Compound & Symmetry & System & Functional & Remark & Result \\
\hline
MgMnAl₁₄ & R-3m, rhombohedral & - & ML-r2SCAN meta-GGA & - & enthalpy of formation -0.02 eV per atom \\
TlNbS₂ & I4/mcm, tetragonal & - & ML-r2SCAN+rVV10 & without LO-TO splitting & highest-frequency Γ mode without LO–TO splitting 394 cm-1 \\
Mn2AsP & P-6m2 & (10-11) surface & ML-r2SCAN meta-GGA & - & γ_surf 1.02 J m-2 \\
Nb₂C(100) (Pnma)/WP₂(111) (Cmc2₁) stack & - & - & ML-r2SCAN+rVV10 & this method failed a lab check & work of separation per unit area 3.90 J m-2 \\
KHoS₂(0001) (R-3m)/WS₂(0001) (P6₃/mmc) stack & - & - & ML-r2SCAN+rVV10 & this method failed a lab check & work of separation per unit area 0.26 J m-2 \\
BiOF(001) (P4/nmm) covered by Cu₂SiS₃(010) (Cc) & - & - & ML-r2SCAN+rVV10 with HSE06 band edges & - & valence-band offset (film minus the substrate) 3.03 eV \\
Ba₄Ga₂HfTeO₁₂ & C2/m, monoclinic & - & ML-r2SCAN meta-GGA & - & G-modulus 88 GPa \\
InₓGa₁₋ₓP (x = 0.375)/AlP₁₋ₓSbₓ (x = 0.25) heterojunction on GaAs(110) & - & - & ML-HSE06+SOC & this method failed a lab check & conduction-band offset (second layer minus the first layer) -0.26 eV \\
MgSiAs₂(001) (I-42d) covered by MgO(100) (Fm-3m) & - & - & ML-r2SCAN+rVV10 with HSE06 band edges & - & valence-band offset (film minus the substrate) -1.17 eV \\
bilayer of NbOSb₂ & - & - & ML-r2SCAN+rVV10 & this method failed a lab check & separation energy per unit area 0.386 J m-2 \\
aluminium tantalate & P2/c, monoclinic & - & ML-GW (G0W0 from r2SCAN) & - & predicted E_gap 6.08 eV \\
amorphous Hf65Al24Zr11 oxynitride with 29% N & - & - & ML-r2SCAN+rVV10 & a learned potential made the glass & gravimetric density 8.14 g/cm³ \\
Zn(0001) contact to 1L-α-In₂Se₃ (octahedral In down) & - & - & ML-r2SCAN+rVV10 & - & work of adhesion W_adh for rigid separation 0.53 J m-2 \\
Cu₄Si & I4/m, tetragonal & - & ML-r2SCAN meta-GGA & - & intrinsic resistivity at 300 K 5.6 micro-ohm cm \\
Cu₂ZnSiTe₄(110) (I-42m)/Ge₄As₂Te₇(0001) (R-3m) stack & - & - & ML-r2SCAN+rVV10 & this method failed a lab check & work of separation per unit area 0.32 J m-2 \\
YCu₅/InP(100) metal-semiconductor junction & - & - & ML-r2SCAN with HSE06 band edges & this method failed a lab check & n-SBH 0.10 eV \\
AuCu3 on BAs(001) & - & - & ML-r2SCAN meta-GGA & - & areal energy density of the interface 0.95 J m-2 \\
CoNiF₄ & P1, triclinic & - & ML-r2SCAN meta-GGA & - & electron effective mass m* 18.3 m_0 \\
Sr₁₄Ge₅S₂₁ & P-1, triclinic & - & ML-r2SCAN+rVV10 & without LO-TO splitting & highest-frequency Γ mode without LO–TO splitting 384 cm-1 \\
YNi on InGaAs2(001) & - & - & ML-r2SCAN with HSE06 band edges & this method failed a lab check & n-SBH -0.35 eV \\
LaOCl(001) (P4/nmm) covered by GeO₂(100) (P4₂/mnm) & - & - & ML-r2SCAN+rVV10 with HSE06 band edges & - & valence-band offset (film minus the substrate) -1.32 eV \\
Sb₄Se₃S₃ & Cm, monoclinic & - & ML-optB86b-vdW & - & predicted E_gap 0.55 eV \\
Rb₂CsAlF₆ & Fm-3m, cubic & - & ML-r2SCAN+rVV10 & - & enthalpy of formation -3.47 eV per atom \\
ScMgTeO₆ & Pmmn, orthorhombic & - & ML-r2SCAN meta-GGA & - & plasma frequency 1.09 eV \\
a-GeSbSe (atomic ratio Ge:Sb:Se = 17:18:65) & - & - & ML-r2SCAN+D3 & a learned potential made the glass & predicted bandgap energy with band tails omitted 1.71 eV \\
YAlH₆ & R-3m, rhombohedral & - & ML-r2SCAN+rVV10 & - & bulk modulus 74 GPa \\
calcium metasilicate & P-1, triclinic & Ni_Ca center & ML-HSE06 hybrid DFT & further charges may be stable & (-/0) acceptor level above the valence band 4.75 eV \\
CuNiFe₄O₈ & C2/m, monoclinic & - & ML-HSE06 hybrid DFT & - & high-frequency dielectric constant ε∞ 5.27 \\
Er₃RuN₄ (010) & Cmmm, orthorhombic & - & ML-r2SCAN meta-GGA & - & γ_surf 1.23 J m-2 \\
Ba₀.₅Sr₀.₅Hf₀.₂₅Ti₀.₇₅O₃/SrZrO₃ heterojunction on LaAl₀.₇₅In₀.₂₅O₃(001) & - & - & an ML model of a dielectric-dependent hybrid+SOC & this method failed a lab check & valence-band offset (first layer minus the second layer) 0.53 eV \\
largely disordered AlPd–a-SiO₂ interface & - & - & ML-r2SCAN meta-GGA & a learned potential made the glass & work of adhesion Wad for rigid separation 0.76 J m-2 \\
a-Ti–Bi–O (18.8 at.% Ti, 17.4 at.% Bi and 63.8 at.% O) & - & - & ML-r2SCAN+rVV10 & a learned potential made the glass & modulus of elasticity in tension 78 GPa \\